Estimated by a model fitted to DFT

Within ML-predicted hybrid DFT (HSE06), Se on O's site next to interstitial F in MgO (Fm-3m) (remark: shallow levels aren't counted) is found to have a (1+/1−) charge transition level above the VBM of 1.99 eV. Within ML-predicted hybrid DFT (HSE06), Na on Al's site next to O on N's site in wurtzite AlN (P63mc) (remark: shallow levels aren't counted) is found to have a (0/1−) charge transition level above the VBM of 1.19 eV. A Be–F defect pair (Be_i–F_i) in baddeleyite-type hafnium(IV) oxide was studied in estimated hybrid DFT (HSE06) (remark: shallow levels aren't counted), where its (2+/1+) charge transition level below the CBM equals 5.11 eV. As on Al's site next to Sn on Al's site in zinc-blende AlAs (F-43m) was studied in ML-estimated hybrid DFT (HSE06) (remark: shallow levels aren't counted), where its (3+/2+) charge transition level above the VBM equals 0.31 eV.